# ML estimates for known or invented materials

## (101) Ba1 In2 surface [Imma, no. 74]
ML-r²SCAN results
work function Φ: 2.56 eV

## AcCuP2 [P4/nmm], (102) surface
ML-r2SCAN+rVV10 results
work function Φ: 3.54 eV

## (110) Bi1 Ge1 Te1 surface [P4/nmm, no. 129]
ML-r²SCAN results
work function Φ: 4.29 eV

## TiAl2Ge [I-4m2], (112) surface
ML-LDA results
work function Φ: 4.40 eV

## (201̄) B5 V2 surface [C2/m, no. 12]
ML-GGA-PBEsol results
work function Φ: 5.27 eV

## Zr5As6 [C2/m], (10-1) surface
ML-GGA-PBEsol results
work function Φ: 4.15 eV

## SrRh4P2 [P42/mnm], (100) surface
ML-r²SCAN results
work function Φ: 2.66 eV

## SrNi2As2 [I4/mmm], (103) surface
ML-r²SCAN results
work function Φ: 3.78 eV